Estimates from a network trained on simulations for materials that may not exist (not calculations).

1. Sm4NiO in C2/c, neutral missing Ni atom (VNi), Ni-rich: ML-r²SCAN energy of formation 1.3 eV
2. Co2NiAl5 in I4/mmm, neutral missing Co atom (VCo), Co-rich: ML-r²SCAN energy of formation 0.9 eV
3. NaSr3GaSbNTe2 in P21/c, neutral missing Te atom (VTe), Te-rich: ML-r2SCAN+rVV10 energy of formation 4.4 eV
4. Sr3Sc2Si3O12 in Ia-3d, neutral Sc vacancy, Sc-rich: ML-r²SCAN energy of formation 15.5 eV
5. BaMnIn2 in Cmcm, neutral missing Ba atom (VBa), Ba-rich: ML-r²SCAN energy of formation 2.7 eV
6. pentatantalum trisilicide in P63/mcm, neutral missing Si atom (VSi), Si-rich: ML-r²SCAN energy of formation 3.1 eV
7. GeP4Se8 in F-43m, neutral missing Se atom (VSe), Se-rich: ML-r2SCAN+rVV10 energy of formation 0.7 eV
8. Ra3Ge4P6 in P21/m, neutral P vacancy, P-rich: ML-r²SCAN energy of formation 1.4 eV
9. PtTaO3 in P21/m, neutral missing Pt atom (VPt), Pt-rich: ML-r2SCAN+rVV10 energy of formation -0.1 eV
10. ordered Co2In0.5GaAl1.5 in P4/mmm, neutral missing Ga atom (VGa), Ga-rich: ML-r²SCAN energy of formation 1.3 eV
11. CeCuTeS in P21/c, neutral missing S atom (VS), S-rich: ML-r²SCAN energy of formation 4.2 eV
12. Al3CrO6 in R-3, neutral missing Cr atom (VCr), Cr-rich: ML-r2SCAN+U energy of formation 9.1 eV
13. SrAl2(AsO4)2 in P-1, neutral O vacancy, O-rich: ML-r2SCAN+U energy of formation 3.0 eV
14. ordered In0.5Ga0.5As in I-42d, neutral missing In atom (VIn), In-rich: ML-r2SCAN+rVV10 energy of formation 3.7 eV
15. Ba5Zr9SnTe12As2 in P63mc, neutral missing Te atom (VTe), Te-rich: ML-r2SCAN+rVV10 energy of formation 3.9 eV
16. TlGeCl3 in P21/m, neutral missing Cl atom (VCl), Cl-rich: ML-r2SCAN+rVV10 energy of formation 3.1 eV
17. Ba2Li2NbVO8 in P21, neutral missing O atom (Va(O)), O-rich: ML-r2SCAN+U energy of formation 5.1 eV
18. strontium orthotitanate in I4/mmm, neutral missing O atom (VO), O-rich: ML-r2SCAN+U energy of formation 5.3 eV
19. Nb2AlC in P63/mmc, neutral missing Al atom (VAl), Al-rich: ML-r²SCAN energy of formation 3.2 eV
20. Cu23O12 in P-3m1, neutral O vacancy, O-rich: ML-r²SCAN energy of formation 1.9 eV
21. SrAg2Bi2 in I4/mmm, neutral missing Ag atom (VAg), Ag-rich: ML-r²SCAN energy of formation 0.0 eV
22. Pd3Sn in Pm-3m, neutral missing Sn atom (VSn), Sn-rich: ML-r²SCAN energy of formation 3.4 eV
23. Ra3Se2O7 in Fmm2, neutral missing O atom (VO), O-rich: ML-r²SCAN energy of formation 2.4 eV
24. Zr3Ta3NiSn7IrPt5 in C2, neutral missing Sn atom (VSn), Sn-rich: ML-r²SCAN energy of formation 4.2 eV
25. CaBi2Se4 in R-3m, neutral missing Se atom (VSe), Se-rich: ML-r2SCAN+rVV10 energy of formation 2.2 eV
26. Hf5GaS3 in P63/mcm, neutral missing Hf atom (VHf), Hf-rich: ML-r²SCAN energy of formation 1.3 eV
27. Ag2SrSnS4 in Pc, neutral Sn vacancy, Sn-rich: ML-r²SCAN energy of formation 3.6 eV
28. La2V5Sb3 in P4mm, neutral missing La atom (Va(La)), La-rich: ML-r²SCAN energy of formation 3.2 eV
29. Fe3CoN4 in I-42m, neutral missing N atom (VN), N-rich: ML-r²SCAN energy of formation 1.0 eV
30. NbMo2Se2S4 in P-6m2, neutral missing Nb atom (VNb), Nb-rich: ML-r2SCAN+rVV10 energy of formation 5.9 eV
31. Ca2ScNbO6 in P21/c, neutral missing Nb atom (VNb), Nb-rich: ML-r2SCAN+rVV10 energy of formation 16.4 eV
32. Sc2HfN3 in I4/mmm, neutral N vacancy, N-rich: ML-r²SCAN energy of formation 4.5 eV